Surrogate-model predictions

When a Sr atom occupying a Hf site beside substitutional Be on the Hf sublattice in monoclinic HfO2 is calculated with ML-predicted HSE06, the binding energy (positive if they attract) (Be_Hf(0) + Sr_Hf(0) → Be_Hf–Sr_Hf(0)) is 2.13 eV.
When a complex of Mg at a Zr site and an O atom at an interstitial site in monoclinic ZrO2 is calculated with estimated HSE06, the energy lowering upon pairing, Mg_Zr(0) + O_i(+1) → Mg_Zr–O_i(+1) is 1.31 eV.
We ran ML-estimated HSE06 on Ta on La's site next to interstitial O in rhombohedral LaAlO3 [R-3c] and found that its binding energy (positive if they attract) (Ta_La(+2) + O_i(+1) → Ta_La–O_i(+3)) is 0.15 eV.
We ran surrogate HSE06 on Ge on Ga's site next to Mn on Ga's site in wurtzite GaN and found that its binding energy (positive if they attract) (Ge_Ga(+1) + Mn_Ga(-1) → Ge_Ga–Mn_Ga(0)) is 0.52 eV.
When a Mn interstitial beside an As atom occupying a Si site in 4H-SiC is calculated with ML-estimated HSE06, the binding energy (positive if they attract) (Fermi level at the conduction band's bottom) is 0.58 eV.
When the nearest-neighbour pair of Ge substituting for Ga and Ag substituting for Ga in β-Ga2O3 is calculated with ML-predicted HSE06 (remark: shallow levels aren't counted), the transition level above valence band (+1/0) is 1.15 eV.
We ran ML-predicted HSE06 on a single Zn atom replacing Si next to an interstitial F atom in α-quartz SiO2 and found that its binding energy of the -1 complex is 1.76 eV.
When B on the Mg sublattice and one C atom in place of a host Mg atom on neighbouring sites in rock-salt MgO is calculated with ML-predicted HSE06, the pair binding energy (B_Mg(-1) + C_Mg(-2) → B_Mg–C_Mg(-3)) is 4.15 eV.
We ran ML-predicted HSE06 on sodium at an interstitial site adjacent to substitutional vanadium in diamond cubic elemental silicon (remark: shallow levels aren't counted) and found that its transition level ε(+/0) measured from the VBM is 0.53 eV.
We ran ML-HSE06 on the 1NN complex of the P_Sr substitutional defect with Sb substituting for Sr in tetragonal SrTiO3 and found that its binding energy with pair and constituents neutral is 0.87 eV.
When Sc substituting for Al as a nearest neighbour of an interstitial Fe atom in wurtzite AlN is calculated with surrogate HSE06 (remark: shallow levels aren't counted), the location of ε(+1/0) above the valence band edge is 3.28 eV.
When Sc on Al's site next to Y on Al's site in α-Al2O3 is calculated with ML-predicted HSE06, the energy gain upon Sc_Al(-2) + Y_Al(0) → Sc_Al–Y_Al(-2) is 0.82 eV.
We ran estimated HSE06 on the first-neighbour pair formed by As occupying one Zr site and Sc on the Hf sublattice in Hf0.5Zr0.5O2 in hafnia's polar orthorhombic form, with Hf and Zr in alternate (001) planes (remark: shallow levels aren't counted) and found that its +1/0 thermodynamic level (from VBM) is 0.64 eV.
We ran ML-predicted HSE06 on a complex of Ti on the Si site and Zr replacing a Si atom in β-Si3N4 (remark: shallow levels aren't counted) and found that its -2/-3 charge-state transition energy above the VBM is 5.52 eV.
When O on C's site next to interstitial Co in cubic diamond (C) is calculated with ML-predicted HSE06 (remark: shallow levels aren't counted), the 0/-1 ionization level above the VBM is 3.16 eV.
We ran ML-HSE06 on an extra, interstitial Co atom next to interstitial H in wurtzite ZnO [P63mc] and found that its fixed-charge binding energy (q = +3) is -0.87 eV.